Q: What does ML-r2SCAN meta-GGA give for the molybdenum phosphide/zinc sulfide (110) interface?
A: The specific interfacial energy is 1.51 J m-2.

Q: What does ML-r2SCAN meta-GGA give for the TaRu/gallium arsenide (110) interface?
A: The specific interfacial energy is 0.62 J m-2.

Q: What does ML-r2SCAN meta-GGA give for the Ta2Co/silicon(001) interface?
A: The specific interfacial energy is 0.26 J m-2.

Task: estimate the ML-r2SCAN meta-GGA result for the ruthenium diboride/H-terminated diamond(110) interface.
Answer: specific interfacial energy 1.49 J m-2

Task: estimate the ML-r2SCAN meta-GGA result for EuSi2 on diamond(001).
Answer: specific interfacial energy 3.90 J m-2

Task: estimate the ML-r2SCAN meta-GGA result for PtIn2 on InP(110).
Answer: specific interfacial energy 0.89 J m-2

Q: What does ML-r2SCAN meta-GGA give for CoGa3 on GaP(110)?
A: The specific interfacial energy is 0.99 J m-2.

Q: What does ML-r2SCAN meta-GGA give for the Pt3Te4/AlGaN2(10-10) interface?
A: The specific interfacial energy is 1.89 J m-2.

Q: What does ML-r2SCAN meta-GGA give for the platinum monogermanide/H-terminated diamond(001) interface?
A: The specific interfacial energy is 1.32 J m-2.

Task: estimate the ML-r2SCAN meta-GGA result for the AuCu3/indium phosphide (110) interface.
Answer: specific interfacial energy 0.83 J m-2

Q: What does ML-r2SCAN meta-GGA give for the magnesium/indium arsenide (001) interface?
A: The specific interfacial energy is -0.39 J m-2.

Task: estimate the ML-r2SCAN meta-GGA result for the Pt7Cu/indium arsenide (110) interface.
Answer: specific interfacial energy 0.12 J m-2

Q: What does ML-r2SCAN meta-GGA give for the ScGa/gallium arsenide (110) interface?
A: The specific interfacial energy is -0.30 J m-2.

Task: estimate the ML-r2SCAN meta-GGA result for the Pd3Sn/aluminum phosphide (110) interface.
Answer: specific interfacial energy 0.64 J m-2

Q: What does ML-r2SCAN meta-GGA give for the WIr3/c-BN(110) interface?
A: The specific interfacial energy is 4.45 J m-2.

Task: estimate the ML-r2SCAN meta-GGA result for the vanadium digermanide/gallium nitride (10-10) interface.
Answer: specific interfacial energy 1.64 J m-2

Task: estimate the ML-r2SCAN meta-GGA result for the dihafnium silicide/zinc selenide (110) interface.
Answer: specific interfacial energy 0.54 J m-2

Task: estimate the ML-r2SCAN meta-GGA result for the nickel monophosphide/4H-SiC(0001) interface.
Answer: specific interfacial energy 1.61 J m-2

Q: What does ML-r2SCAN meta-GGA give for the gold/gallium phosphide (001) interface?
A: The specific interfacial energy is 0.66 J m-2.

Q: What does ML-r2SCAN meta-GGA give for ZrAg on β-Ga2O3(001)?
A: The specific interfacial energy is -3.25 J m-2.

Task: estimate the ML-r2SCAN meta-GGA result for the titanium digermanide/aluminum arsenide (110) interface.
Answer: specific interfacial energy 1.12 J m-2

Task: estimate the ML-r2SCAN meta-GGA result for the V3Sn/indium arsenide (001) interface.
Answer: specific interfacial energy 0.54 J m-2

Q: What does ML-r2SCAN meta-GGA give for the ZrCu5/3C-SiC(110) interface?
A: The specific interfacial energy is 1.80 J m-2.

Q: What does ML-r2SCAN meta-GGA give for the Hf3Si2/boron phosphide (001) interface?
A: The specific interfacial energy is 1.21 J m-2.

Task: estimate the ML-r2SCAN meta-GGA result for TiC on AlGaAs2(110).
Answer: specific interfacial energy 0.77 J m-2

Q: What does ML-r2SCAN meta-GGA give for the antimony/AlGaN2(10-10) interface?
A: The specific interfacial energy is 1.69 J m-2.

Q: What does ML-r2SCAN meta-GGA give for the ZrNi/AlGaN2(000-1) interface?
A: The specific interfacial energy is -0.38 J m-2.

Q: What does ML-r2SCAN meta-GGA give for the NiGa/gallium nitride (0001) interface?
A: The specific interfacial energy is 1.42 J m-2.

Q: What does ML-r2SCAN meta-GGA give for the Y3Au2/silicon(001) interface?
A: The specific interfacial energy is -0.34 J m-2.

Q: What does ML-r2SCAN meta-GGA give for the TiGa3/3C-SiC(001) interface?
A: The specific interfacial energy is 2.11 J m-2.

Q: What does ML-r2SCAN meta-GGA give for the hafnium digermanide/boron arsenide (110) interface?
A: The specific interfacial energy is 0.85 J m-2.

Q: What does ML-r2SCAN meta-GGA give for the TiCr2/aluminum antimonide (001) interface?
A: The specific interfacial energy is 0.66 J m-2.